Calculated results with some random noise added

approximate HSE06 predicts that Mg occupying one Al site adjacent to C occupying one Al site in alpha-Al2O3 (R-3c) has a charge-conserving binding energy for C_Al(-1) + Mg_Al(-1) → C_Al–Mg_Al(-2) of 0.3 eV. approximate HSE06 gives B on Si's site next to a vacancy of N in sinoite (Si2N2O) (remark: B_Si–v_N can rearrange into a lower defect; v_N can rearrange into a lower defect) a binding energy associated with B_Si(-1) + v_N(-1) → B_Si–v_N(-2) of -0.79 eV. approximate HSE06 predicts that a complex of substitutional silicon on the gallium sublattice and silicon at a gallium site in zinc-blende GaAs (F-43m) has a complex binding energy with E_F at the valence band's top of 0.03 eV. approximate HSE06 predicts that Ge at a site normally held by Si as a nearest neighbour of the Ti_Si substitutional defect in beta-Si3N4 has a pair binding energy at total charge 0 of -0.27 eV.